| Compound | Theory | Remark | Gate threshold voltage shift [V] |
|---|---|---|---|
| amorphous SiO2/HfO2 with an oxide layer of 75% Gd and 25% Sc | ML-DFT-r2SCAN | a learned potential made the glass; this method failed a lab check; the HfO2 is largely crystalline | -0.380 |
| a-SiO2/a-HfO2 interface with C–Ga oxide interlayer (cation ratio 75:25) | ML-DFT-r2SCAN | a learned potential made the glass; this method failed a lab check; the HfO2 is largely crystalline | -0.369 |